Machine-learning estimates, not calculations

| Compound | Method | W_sep [J m-2] |
|---|---|---|
| Pm-3m BaMoO3(111) on Pm-3m TmIn3(111) | surrogate r2SCAN+rVV10 | 2.3 |